Wherever a method is named below, the value is a machine-learned estimate of what it would give, not a calculation or measurement. Some random noise has been added.

Note that the ML-estimated HSE06 defect-pair binding energy for Si on the B sublattice paired with the Pd_i defect at nearest-neighbour distance in bulk hexagonal BN (remark: all defects neutral) is 2.07 eV.
ML-estimated HSE06 | a complex of Zr at an interstitial site and an extra Ru atom between lattice sites at nearest-neighbour separation in zinc-blende AlAs | pairing energy (isolated neutral defects minus neutral pair, positive if bound) | about 1.86 eV
Our ML-estimated HSE06 estimate of the neutral-pair binding energy (positive when the pair is more stable than its separate neutral parts) for a single W atom replacing Mo next to an extra F atom on the monolayer in monolayer MoS2 is about 1.4 eV.
Modelling a complex of H on the C sublattice and interstitial Ti at nearest-neighbour separation in 3C-SiC with ML-estimated HSE06, one finds that the pair dissociation energy (energy needed to split the neutral pair into isolated neutral defects) is 3.76 eV.
With ML-estimated HSE06, the pair stabilization energy (energy saved by combining two neutral defects into a neutral complex) for SnO2 (P42/mnm) containing the F interstitial and interstitial Pt as nearest neighbours is 3.17 eV.
The ML-estimated HSE06 prediction for the defect-defect binding energy of a complex of C substituting for O and the Ti_i defect at nearest-neighbour separation in hafnon, HfSiO4 (remark: all defects neutral) is 6.7 eV.
According to ML-estimated HSE06, the binding energy (cost of moving the two defects far apart, all species neutral) for the Nb-on-Zr substitution and an interstitial B atom side by side in monoclinic ZrO2 equals 0.39 eV.
Question: For diamond with substitutional S on the C site sitting right next to interstitial N, what is the binding energy (cost of moving the two defects far apart, all species neutral) in ML-estimated HSE06? Answer: about 3.5 eV.
Going by ML-estimated HSE06, the pair binding energy (energy of the isolated neutral defects minus that of the neutral pair) for a single Sn atom replacing W adjacent to the Ti_i defect in WSe2 (P63/mmc) should be 2.02 eV.
Result for a complex of the Pd-on-Si substitution and the V_Si defect at nearest-neighbour separation in Si2N2O (Cmc21), ML-estimated HSE06 level, neutral-state binding energy: 3.71 eV.
Applied to the nearest-neighbour pair of one Bi atom in place of a host Al atom and substitutional Se on the N site in wurtzite AlN, ML-estimated HSE06 gives the association energy (energy released on pairing, with all species neutral) as about 0.17 eV.
For reference, the ML-estimated HSE06 pairing energy (isolated neutral defects minus neutral pair, positive if bound) for the 1NN complex of one Ti atom in an interstitial position with substitutional Sb on the Sr site in SrTiO3 (I4/mcm) is 1.7 eV.
ML-estimated HSE06 | B at an interstitial site immediately neighbouring O on the N sublattice in bulk hexagonal BN | pair binding energy (energy of the isolated neutral defects minus that of the neutral pair) | 2.49 eV
For reference, the ML-estimated HSE06 neutral-pair binding energy for the first-neighbour pair formed by substitutional Ti on the B site and Se occupying one N site in cubic BN is 0.5 eV.
